CuPd(110) on Sr-ended SrHfO3(101) (orthorhombic perovskite structure)
functional: ML-r2SCAN+rVV10
remark: this method failed a lab check
work of separation (WoS): 1.16 J/m2

Ta(110) on ZnO(11−20) (wurtzite structure)
functional: ML-r2SCAN+rVV10
remark: this method failed a lab check
work of separation (WoS): 2.84 J/m2

Co(0001) deposited on OsB₂(110)
functional: ML-r2SCAN+rVV10
remark: this method failed a lab check
work of separation (WoS): 4.24 J/m2

Ru(0001) deposited on B₂O₃(011̄1)
functional: ML-r2SCAN+rVV10
remark: this method failed a lab check
work of separation (WoS): 0.62 J/m2

Cr(110) deposited on Al-terminated Ti₂AlN(0001)
functional: ML-r2SCAN+rVV10
remark: this method failed a lab check
work of separation (WoS): 3.65 J/m2

Sn(100) deposited on TiC(001)
functional: ML-r2SCAN+rVV10
remark: this method failed a lab check
work of separation (WoS): 1.33 J/m2

Pb(111) on Li2O(111) (antifluorite structure)
functional: ML-r2SCAN+rVV10
remark: this method failed a lab check
work of separation (WoS): 0.36 J/m2

CoAl(110) deposited on Sn-terminated Ti₂SnC(0001)
functional: ML-r2SCAN+rVV10
remark: this method failed a lab check
work of separation (WoS): 2.68 J/m2

Na(110) deposited on ZnO(101̄0)
functional: ML-r2SCAN+rVV10
remark: this method failed a lab check
work of separation (WoS): 1.04 J/m2

Li(110) deposited on LaScO₃(100)
functional: ML-r2SCAN+rVV10
remark: this method failed a lab check
work of separation (WoS): 1.22 J/m2

Rh(111) deposited on RuSi(110)
functional: ML-r2SCAN+rVV10
remark: this method failed a lab check
work of separation (WoS): 4.65 J/m2

Al3Sc(111) on In2O3(0001) (corundum structure)
functional: ML-r2SCAN+rVV10
remark: this method failed a lab check
work of separation (WoS): 1.70 J/m2

Ca(001) deposited on 4H-structured SiC(112̄0)
functional: ML-r2SCAN+rVV10
remark: this method failed a lab check
work of separation (WoS): 2.13 J/m2

Au(111) on RuO2(100) (rutile structure)
functional: ML-r2SCAN+rVV10
remark: this method failed a lab check
work of separation (WoS): 0.99 J/m2

CuAu(101) deposited on ScB₂(101̄1)
functional: ML-r2SCAN+rVV10
remark: this method failed a lab check
work of separation (WoS): 2.78 J/m2

Ga(010) deposited on CaO(001)
functional: ML-r2SCAN+rVV10
remark: this method failed a lab check
work of separation (WoS): 0.66 J/m2